Approximate values from a learned model (not calculations)

[ML-r²SCAN] NbPtSi/Cd2SeTe(001): interfacial energy per unit area (γ_int) = 1.20 J/m^2
[ML-r²SCAN] Zr2Ni on SiGe(001): interfacial energy per unit area (γ_int) = -0.74 J/m^2
[ML-r²SCAN] ErAs on AlGaAs2(110): interfacial energy per unit area (γ_int) = 0.83 J/m^2
[ML-r²SCAN] MgCu2/4H-SiC(0001): interfacial energy per unit area (γ_int) = 1.59 J/m^2
[ML-r²SCAN] ScGa3 on CdTe(001): interfacial energy per unit area (γ_int) = 0.16 J/m^2
[ML-r²SCAN] Er5Ga3 on β-Ga2O3(100): interfacial energy per unit area (γ_int) = -4.54 J/m^2
[ML-r²SCAN] NbNi3/α-Ga2O3(0001): interfacial energy per unit area (γ_int) = 0.84 J/m^2
[ML-r²SCAN] titanium diantimonide/zinc telluride (001): interfacial energy per unit area (γ_int) = 0.84 J/m^2
[ML-r²SCAN] tungsten carbide/O-terminated diamond(100): interfacial energy per unit area (γ_int) = -0.22 J/m^2
[ML-r²SCAN] dihafnium silicide/aluminum phosphide (110): interfacial energy per unit area (γ_int) = 0.97 J/m^2
[ML-r²SCAN] zirconium digermanide/AlGaN2(10-10): interfacial energy per unit area (γ_int) = 0.94 J/m^2
[ML-r²SCAN] TaIr/aluminum antimonide (001): interfacial energy per unit area (γ_int) = 0.86 J/m^2
[ML-r²SCAN] Hf2Cu on AlAs(110): interfacial energy per unit area (γ_int) = 0.42 J/m^2
[ML-r²SCAN] scandium/aluminum nitride (000-1): interfacial energy per unit area (γ_int) = -0.82 J/m^2
[ML-r²SCAN] YCu5 on In2AsP(110): interfacial energy per unit area (γ_int) = 0.07 J/m^2
[ML-r²SCAN] antimony/Ga2AsSb(001): interfacial energy per unit area (γ_int) = 0.53 J/m^2
[ML-r²SCAN] La3In/gallium nitride (000-1): interfacial energy per unit area (γ_int) = -0.54 J/m^2
[ML-r²SCAN] Zr3Au/F-terminated diamond(110): interfacial energy per unit area (γ_int) = -3.88 J/m^2
[ML-r²SCAN] MgGa2/zinc oxide (10-10): interfacial energy per unit area (γ_int) = -1.36 J/m^2
[ML-r²SCAN] Sc3CoC4/6H-SiC(0001): interfacial energy per unit area (γ_int) = 1.49 J/m^2
[ML-r²SCAN] NbRh3 on α-Ga2O3(0001): interfacial energy per unit area (γ_int) = 1.64 J/m^2
[ML-r²SCAN] Gd3Si5/AlGaN2(0001): interfacial energy per unit area (γ_int) = 0.56 J/m^2
[ML-r²SCAN] vanadium/SiGe(100): interfacial energy per unit area (γ_int) = 0.22 J/m^2
[ML-r²SCAN] Nb2Se3/aluminum antimonide (110): interfacial energy per unit area (γ_int) = 0.52 J/m^2
[ML-r²SCAN] Sc3In/diamond(111): interfacial energy per unit area (γ_int) = 1.88 J/m^2
[ML-r²SCAN] AuZn/InAlP2(001): interfacial energy per unit area (γ_int) = 0.57 J/m^2
[ML-r²SCAN] lithium/β-Ga2O3(001): interfacial energy per unit area (γ_int) = -5.75 J/m^2
[ML-r²SCAN] Er on InAlAs2(001): interfacial energy per unit area (γ_int) = -2.90 J/m^2
[ML-r²SCAN] diplatinum silicide/indium phosphide (110): interfacial energy per unit area (γ_int) = 0.75 J/m^2
[ML-r²SCAN] strontium monosilicide/zinc selenide (110): interfacial energy per unit area (γ_int) = -1.59 J/m^2
[ML-r²SCAN] gadolinium monosilicide/indium phosphide (110): interfacial energy per unit area (γ_int) = -0.51 J/m^2
[ML-r²SCAN] Hf5Si3 on Si(111), with segregated Se: interfacial energy per unit area (γ_int) = 0.68 J/m^2